Output of a DFT surrogate for materials that may not exist:

| compound | symmetry | case | method | remark | donor level (+/0) above Ev [eV] |
|---|---|---|---|---|---|
| SrTiN2 | P4/nmm | interstitial H | ML-HSE06 | further charges may be stable | 1.96 |
| C | Fd-3m, cubic | Cu at an interstitial site | ML-r²SCAN | further charges may be stable | 3.24 |
| Hg2CdZnS4 | I-42m, tetragonal | H at an interstitial site | ML-r²SCAN with HSE06 band edges | further charges may be stable | 1.36 |
| Mg4Se6N12S | I-43m, cubic | N monovacancy | ML-r²SCAN with HSE06 band edges | further charges may be stable | 1.88 |